Estimates, from a fitted model

Columns: ML-estimated Debye temperature Θ_D [K]; ML-estimated volume per atom [Å³]; ML-estimated melting point [K]; ML-estimated thermal conductivity λ [W/m·K]; ML-estimated formation energy [eV/atom]
Cr6Fe6C = 520 11.10 1600 4.45 -0.03
Mn6Mo6N = 420 13.08 1700 6.3 -0.12